Surrogate-model predictions

Crystal & Symmetry & Case & Method & Result \\
\hline
wurtzite GaN & - & nearest-neighbour configuration of one Ca atom in place of a host Ga atom and a single Sc atom replacing Ga & ML-predicted HSE06 & binding energy, neutral complex from neutral partners 0.03 eV \\
rutile GeO2 & - & Ag on Ge's site next to Zr on Ge's site & ML-HSE06 & binding energy in the neutral charge state 0.25 eV \\
zinc-blende GaAs & F-43m & Ba on Ga's site next to interstitial Li & estimated HSE06 & binding energy (positive if they attract) (Ba_Ga(0) + Li_i(+1) → Ba_Ga–Li_i(+1)) 0.32 eV \\
rutile TiO2 & P42/mnm & one Si atom in place of a host Ti atom immediately neighbouring the Mg-on-Ti substitution & ML-estimated HSE06 & binding energy (positive if they attract) (Mg_Ti(0) + Si_Ti(0) → Mg_Ti–Si_Ti(0)) 0.43 eV \\
β-Ga2O3 & C2/m & Sb on Ga's site next to Sr on Ga's site & surrogate HSE06 & energy released by the reaction Sb_Ga(+2) + Sr_Ga(-1) → Sb_Ga–Sr_Ga(+1) 0.83 eV \\
cuprite Cu2O & - & Al on Cu's site next to a vacancy of O & estimated HSE06 & neutral-state association energy -0.02 eV \\
wurtzite AlN & P63mc & vacancy of N next to a vacancy of N & surrogate HSE06 & complex binding energy, v_N(-1) + v_N(-1) → v_N–v_N(-2) 0.97 eV \\
bulk 2H-MoS2 & - & complex of a Co atom at an interstitial site and a Fe_i interstitial & ML-predicted HSE06 & binding energy with the Fermi level at the conduction band's bottom 0.29 eV \\
hexagonal La2O3 & - & Al on the La sublattice with substitutional Ni on the La site as its nearest neighbour & ML-predicted HSE06 & binding energy (positive if they attract) (Al_La(0) + Ni_La(+1) → Al_La–Ni_La(+1)) 0.38 eV \\
4H-SiC & P63mc & interstitial N atom directly beside the Cl-on-C substitution & ML-HSE06 & binding energy (positive if they attract) (Cl_C(+2) + N_i(0) → Cl_C–N_i(+2)) 2 eV \\
corundum (Al2O3) & - & Na at an interstitial site with an interstitial Be atom as its nearest neighbour & ML-estimated HSE06 & binding energy (positive if they attract) (between neutral defects) 0.83 eV \\
zinc-blende InP & - & O at a site normally held by P and the B-on-In substitution on neighbouring sites & ML-estimated HSE06 & pair binding energy (B_In(0) + O_P(0) + e⁻ → B_In–O_P(-1)) 0.42 eV \\
C & Fd-3m & complex of an extra Cl atom between lattice sites and Cl occupying one C site at nearest-neighbour separation & ML-estimated HSE06 & binding energy (attraction positive) for Cl_C(+2) + Cl_i(+1) → Cl_C–Cl_i(+3) -0.57 eV \\
sphalerite (ZnS) & - & N-on-S substitution directly beside interstitial H & ML-HSE06 & binding energy (positive if they attract) (Fermi level at the valence band's top) 1.85 eV \\
CuAu-I ordered InGaAs2 & P-4m2 & complex of a V_In vacancy and an extra, interstitial cobalt atom, an ordered alloy & ML-HSE06 & reaction energy gain for v_In(-1) + Co_i(+1) → v_In–Co_i(0) 1.66 eV \\
germanium & - & nearest-neighbour configuration of a single K interstitial and Zn substituting for Ge & surrogate HSE06 & neutral binding energy 1.46 eV \\